- CsAg2VS4 in #40: ML-r2SCAN+rVV10 energy of formation -0.8 eV/atom
- FAl in #62: ML-r²SCAN energy of formation -2.2 eV/atom
- DyFeCo3Ga in P-3m1: ML-r²SCAN energy of formation -0.2 eV/atom
- BaCaTiMn4MoO14 in #40: ML-r2SCAN+rVV10 energy of formation -2.5 eV/atom